Estimates, from a fitted model

compound | ML-estimated band gap [electronvolts]
LiAlCo2O5 1.7
Cs₂S₂O₅ 5.0
Ge₂CdS₅ 2.9
InNaS₄Si 3.3
Cs₂AgBi₀.₅₁Sb₀.₄₉Br₆ 2.1
Y₂Sr₆Ti₄O₁₇ 3.6
Mg₃Al₆V₄Se₆O₁₆ 2.2
C₂MgO₂ (space group #139) 4.3
ScCuCa₀.₀₃O₁.₄Se₀.₆ 2.5
Cu1.6Cs0.4ZnGeSe4 1.5
Sr₀.₇₅Ba₀.₂₅LaAgTe₃ 1.6
Rb₀.₁K₀.₉Ti₂F₇ 6.0
SrMgSnO4 4.5
Sr₀.₉Ca₂.₁N₀.₉₂O₀.₀₆Sb 1.3
AgSe0.8Te0.2 0.71
Mo0.68W0.32S0.28Se1.72 1.6